Surrogate-model predictions

| Crystal | Symmetry | Case | Theory | Remark | Result |
|---|---|---|---|---|---|
| cubic Y2O3 | Ia-3 | C on O's site next to a vacancy of Y | ML-estimated HSE06 | - | binding energy (neutral pair from neutral constituents, energy released on pairing) 8.06 eV |
| bixbyite diindium trioxide | Ia-3, no. 206 | nickel–zinc complex (Ni_In–Zn_In) | ML-predicted HSE06 | - | binding energy (neutral pair from neutral constituents, energy released on pairing) 0.76 eV |
| m-hafnium(IV) oxide | - | titanium–iron complex (Ti_Hf–Fe_i) | ML-HSE06 | - | binding energy (Fermi level at the host's own trapped hole's level, energy released on pairing) 0.45 eV |
| h-BN | P63/mmc | Re on B's site next to Si on B's site | surrogate HSE06 | shallow levels aren't counted | triple donor level (3+/2+) above E_v 0.92 eV |
| diamond-cubic germanium | Fd-3m, no. 227 | zinc–oxygen complex (Zn_Ge–O_i) | ML-predicted HSE06 | - | binding energy (neutral pair from neutral constituents, energy released on pairing) 0.21 eV |
| α-quartz silicon(IV) oxide | P3221, no. 154 | potassium–oxygen complex (K_i–O_i) | ML-HSE06 | - | binding energy (K_i⁺ + O_i⁺ -> (K_i-O_i)²⁺, energy released on pairing) -0.76 eV |
| cuprite (red copper oxide) | - | vacancy–nitrogen complex (Va_Cu–N_i) | surrogate HSE06 | - | binding energy (E_F at the CBM, energy released on pairing) -0.17 eV |
| hexagonal La2O3 | P-3m1 | Cu on La's site next to Fe on La's site | ML-HSE06 | - | binding energy (Cu_La²⁻ + Fe_La⁰ -> (Cu_La-Fe_La)²⁻, energy released on pairing) 0.29 eV |
| α-Al2O3 | R-3c | Ga on Al's site next to La on Al's site | ML-predicted HSE06 | - | binding energy (neutral pair from neutral constituents, energy released on pairing) 0.1 eV |
| rutile titanium(IV) oxide | - | fluorine–vacancy pair moving on the oxygen sublattice, q=+3 | ML-HSE06 | - | migration barrier 1.07 eV |
| zincblende indium monophosphide | F-43m, no. 216 | carbon–iron complex (C_P–Fe_In) | ML-estimated HSE06 | - | binding energy (C_P⁻ + Fe_In⁰ + h⁺ -> (C_P-Fe_In)⁰, energy released on pairing) 0.22 eV |
| β-gallium sesquioxide | - | Mo_i diffusion, q=+1 | ML-HSE06 | - | migration barrier 0.77 eV |
| rocksalt zirconium(III) nitride | - | copper–vacancy pair moving on the nitrogen sublattice | estimated r²SCAN | - | migration barrier 3.56 eV |
| 2H-tungsten(IV) selenide | - | vacancy–lithium complex (Va_W–Li_i) | surrogate HSE06 | shallow levels aren't counted | donor ionization energy (+/0) 1.41 eV |
| diamond cubic elemental silicon | Fd-3m, no. 227 | magnesium–nitrogen complex (Mg_Si–N_Si) | ML-HSE06 | shallow levels aren't counted | donor level (+/0) above E_v 0.13 eV |
| ZrO2 | P42/nmc | Lu migration by the interstitial mechanism, tetragonal, charge +3 | ML-r²SCAN | - | migration barrier 2.45 eV |
| rutile SnO2 | P42/mnm | Mg on Sn's site next to Zn on Sn's site | ML-HSE06 | shallow levels aren't counted | donor level (+/0) above E_v 0.26 eV |
| rocksalt titanium(IV) carbide | - | indium–vacancy pair moving on the titanium sublattice | ML-estimated r²SCAN | - | migration barrier 5.34 eV |
| Si3N4 | P63/m | Hf migration by the interstitial mechanism, β-phase, charge 0 | estimated r²SCAN | - | migration barrier 0.71 eV |
| quartz-type germanium(IV) oxide | - | sulfur–germanium complex (S_O–Ge_i) | surrogate HSE06 | shallow levels aren't counted | transition level (2+/0) above E_v 3.78 eV |
| rhombohedral lanthanum aluminium oxide | R-3c, no. 167 | phosphorus–strontium complex (P_La–Sr_La) | ML-predicted HSE06 | - | binding energy (neutral pair from neutral constituents, energy released on pairing) 2.86 eV |
| 4H-SiC | P63mc | Te on C's site next to interstitial Co | surrogate HSE06 | shallow levels aren't counted | triple donor level (3+/2+) above E_v 1.54 eV |
| Y3Al5O12 | Ia-3d | W migration by the interstitial mechanism, garnet, charge +2 | surrogate HSE06 | - | migration barrier 1.39 eV |
| wurtzite AlN | P63mc | Be on Al's site next to interstitial K | ML-HSE06 | shallow levels aren't counted | donor level (+/0) above E_v 0.46 eV |